Neural-network predictions for possibly hypothetical materials.

ScAl2Sb [I4/mmm]
functional: ML-r²SCAN
plasma energy ħω_p: 4.73 eV

Mg2ScGa7Cu4 [C2/m]
functional: ML-r²SCAN
plasma energy ħω_p: 5.08 eV

SrCu15Ge6Rh3 [Cmcm]
functional: ML-r²SCAN
plasma energy ħω_p: 3.24 eV

Fe3RuPt12 [P4/mmm]
functional: ML-r²SCAN
plasma energy ħω_p: 3.95 eV

Zr3YS [Cmcm]
functional: ML-r²SCAN
plasma energy ħω_p: 2.54 eV

Au2N [Fd-3m]
functional: ML-r²SCAN
plasma energy ħω_p: 3.15 eV

Sr6SnAgAu2 [P4/mmm]
functional: ML-r²SCAN
plasma energy ħω_p: 2.71 eV

Zr2Al2Au [P4/mbm]
functional: ML-r²SCAN
plasma energy ħω_p: 2.44 eV

Ti3Mn7OsMg [P3m1]
functional: ML-r²SCAN
plasma energy ħω_p: 1.38 eV

Ba20In3Sn2Pd15 [Pc]
functional: ML-r²SCAN
plasma energy ħω_p: 1.30 eV

U2Co3Al [R-3m]
functional: ML-r²SCAN
plasma energy ħω_p: 3.15 eV

CaInO2 [P4/mmm]
functional: ML-r²SCAN
plasma energy ħω_p: 4.81 eV

Y12Ni5Be [P321]
functional: ML-r²SCAN
plasma energy ħω_p: 1.51 eV

ZrTiGe2Te8 [C2/m]
functional: ML-r²SCAN
plasma energy ħω_p: 1.63 eV

Co3PdPt12 [P4/mmm]
functional: ML-r²SCAN
plasma energy ħω_p: 5.42 eV

SrGaSi [P63/mmc]
functional: ML-r²SCAN
plasma energy ħω_p: 3.56 eV

Zr3Al9As3Pd5 [R-3]
functional: ML-r²SCAN
plasma energy ħω_p: 2.81 eV

KHf2Zr6Sb4Sn8 [P-3m1]
functional: ML-r2SCAN, from the Fermi surface
mean plasma energy ħω_p: 2.95 eV

Mo2W3Si [R-3m]
functional: ML-r²SCAN
plasma energy ħω_p: 4.52 eV

SbTe2O6 [C2/m]
functional: ML-r2SCAN+rVV10, from the Fermi surface
mean plasma energy ħω_p: 1.95 eV

Ni2Sb3 [I41md]
functional: ML-r²SCAN
plasma energy ħω_p: 4.37 eV

Ba8MgSc4Zn2Ge8 [Pmc21]
functional: ML-r²SCAN
plasma energy ħω_p: 0.85 eV

Mg5Cr7O16 [Cmm2]
functional: ML-r²SCAN
plasma energy ħω_p: 0.57 eV

Sr2MnNi3Ge4 [P-4m2]
functional: ML-r²SCAN
plasma energy ħω_p: 3.46 eV